Machine-learning estimates, not calculations

## CuBSe2 (103)/Sr3P2O8 (0001) interface
ML-estimated r2SCAN+rVV10 results
work of interfacial separation: 0.6 J/m2

## Cmcm NbB(010) on C2/m Al2O3(100)
ML-estimated r2SCAN+rVV10 results
remark: this method failed a lab check: work of separation
work of interfacial separation: 1.1 J/m2